Surrogate-model predictions for real and hypothetical materials (not calculations)

With ML-r²SCAN+rVV10, we obtain for amorphous Ta6Te84Se10 (remark: a learned potential made the glass) a ρ of 5.71 g/cm^3. With ML-r²SCAN+rVV10 with HSE06 band edges, we obtain for monolayer GaS on ZrTe2 (remark: this method failed a lab check) a φ_Bn of 1.41 eV. With ML-r²SCAN+rVV10 with HSE06 band edges, we obtain for Sb substituting for Te (Sb_{Te}) in AlGaMgTe₄ in I4̄, no. 82 (remark: further charges may be stable) an acceptor ionization energy (-1/0) of 0.94 eV. Calculations on P substituting for S (P_{S}) in IrS₂ in Pnma, no. 62 (in the growth that favours it most) with ML-r²SCAN with HSE06 band edges (remark: further charges may be stable) yield an E_form (E_F at midgap) of 0.53 eV. Calculations on C10H12ClPO3Se in P-1 with ML-HSE06 yield an estimated E_g of 4.28 eV. With ML-r²SCAN, we obtain for amorphous SiO₂/HfO₂ with a mixed-oxide dipole layer (75% Ge, 25% W) (remark: a learned potential made the glass; this method failed a lab check; the HfO2 is largely crystalline) a V_t shift of -0.161 V. Calculations on a neutral O-site vacancy (V_{O}) in O₃SnSr in I4/mcm, no. 140 (O-rich) with ML-r²SCAN yield a defect formation energy of 4.67 eV. Calculations on Be₃CaNiO₁₆Zn₃ in C2, no. 5 with ML-r²SCAN+U yield an electron effective mass m* of 5.5 m0.